Learned estimates of DFT results for known or invented materials (not calculations):

| crystal | space group | case | method | remark | result |
|---|---|---|---|---|---|
| Cmcm KCuO2(110)/Ia-3 Gd2O3(110) heterostructure | - | - | ML-r2SCAN+rVV10 with HSE06 band edges | 4f levels left out | E_v(KCuO2) - E_v(Gd2O3) -0.5 eV |
| SrF2 | Fm-3m | (111) surface | ML-r2SCAN+rVV10 | - | surface energy γ 0.5 J m-2 |
| BaF8Sc2 | C2/m | (100)-oriented surface, from the bulk band edges | ML-r²SCAN | - | ionization potential 9.3 eV |
| Cu(001) on a zircon-structured HfSiO4(100) substrate | - | - | ML-r2SCAN+rVV10 | this method failed a lab check | interfacial cleavage energy 0.9 J m-2 |